These calculated values have been blurred a little, so none is exact

m-HfO2, nearest-neighbor Sr_Hf–W_Hf pair / approximate HSE06 / Eb for Sr_Hf^2- + W_Hf^1- → (Sr_Hf–W_Hf)^3- (energy cost of separating the pair) -0.41 eV
m-ZrO2, nearest-neighbor Nb_Zr–Sc_Zr pair / approximate HSE06 / Eb for neutral pair from neutral constituents (energy cost of separating the pair) 3.74 eV